compound, symmetry, system, theory, remark, result
Ga2AsP(001) [P-4m2] [zincblende (100)]/KSmS2(0001) [R-3m], -, -, ML-r²SCAN+rVV10, -, dipole-induced potential shift at the interface 3.39 eV
tetragonal Ca5Sr4Cu4, "I4/m, tetragonal", -, ML-r2SCAN, -, electronic density of states at the Fermi level N(EF) 0.78 per eV per atom
triclinic AlPSe3Te, "P1, triclinic", at a temperature of 300 K, ML-r²SCAN+rVV10, -, LTC along the c-axis 3.26 W/(m K)
orthorhombic La2WO5(O2), "P212121, orthorhombic", -, ML-r²SCAN + SOC, -, spin splitting of the conduction band 15.9 meV
triclinic Ca2Ti3O8, "P-1, triclinic", -, ML-r²SCAN+U, -, Debye temperature from the mean phonon frequency 713 K
orthorhombic ScBO3, "Pnma, orthorhombic", -, ML-r²SCAN + SOC, -, spin splitting of the conduction band 0.0 meV
"C2/c Pd5B2(100) on Im-3m V(110), fit 2", -, -, ML-r²SCAN+rVV10, -, contact potential difference Φ(film) − Φ(substrate) -0.28 eV
orthorhombic CaLaTi4, "Imm2, orthorhombic", -, ML-r2SCAN, -, reflectivity (633 nm) 59.3 %
tetragonal MnVTmO6, "P42nm, tetragonal", -, ML-r²SCAN+U and HSE06, -, wavenumber of the highest-lying longitudinal polar phonon 811 1/cm
monoclinic ZrTc2Ni2Pd2As4, "Pm, monoclinic", -, ML-r2SCAN, -, single-crystal elastic constant C13 124 GPa
AgHoS2, P21/m, -, ML-r²SCAN + SOC, 4f levels left out, r2SCAN+SOC band gap 1.84 eV
orthorhombic Ba4PtTi2O10, "Cmce, orthorhombic", -, ML-r²SCAN shifted to the HSE06 gap, -, maximum theoretical PV efficiency for a 0.5-micrometer-thick absorber (direct absorption only) 0.2 %
orthorhombic YCdScTe4, "Imma, orthorhombic", -, ML-r²SCAN+rVV10 and r²SCAN, -, hole polaron coupling constant (Froehlich alpha) 0.82
AlRh2, P63/mmc, -, ML-r2SCAN, -, interband contribution to ε2 at 2 eV 27.6
monoclinic Ca2(O2)Cl2, "C2/m, monoclinic", -, ML-r2SCAN, -, "Eg (r2SCAN, no SOC) 3.94 eV"
rhombohedral Sc4TiP3N8, "R-3m, rhombohedral", -, ML-r2SCAN, -, interband contribution to ε2 at 1 eV 5.13
orthorhombic Sr3CaCo7Si2Sb2, "Amm2, orthorhombic", -, ML-r2SCAN, -, Fermi-surface rms average of vF 2.69 ×10⁵ m/s
rhombohedral Zn2PbCeO6, "R-3, rhombohedral", -, ML-HSE06, -, predicted minimum direct band gap with spin-orbit coupling 3.08 eV
monoclinic Ag2V4O11, "C2/m, monoclinic", at a temperature of 300 K, ML-r2SCAN, -, phonon thermal conductivity for a grain size of 100 nm 1.72 W/(m K)
monoclinic Li2SnS3, "C2/c, monoclinic", -, ML-r²SCAN+rVV10, -, ρ 3.55 g cm⁻³
tetragonal CaTi2RuSb, "P4/nmm, tetragonal", -, ML-r2SCAN, -, modulus of the electron spin polarization P(EF) 1.3 %
tetragonal CaBiS2F, "P4/nmm, tetragonal", -, ML-r²SCAN+rVV10, -, cohesion energy 4.39 eV atom⁻¹
tetragonal W3CuMg2, "P4/mmm, tetragonal", -, ML-r2SCAN, -, CIE 1976 lightness 78.5
tetragonal CuRu2Zn, "P4/mmm, tetragonal", -, ML-r2SCAN, -, reflectivity (633 nm) 66.5 %